TlRbS2 [No. 140] | ML-r²SCAN+rVV10 | effective mass of conduction electrons within the a–b plane 0.44 mₑ
Ag6AuSc5 [No. 71] | ML-r²SCAN | interband part of Im ε(ω) at a photon energy of 1.25 eV 11.7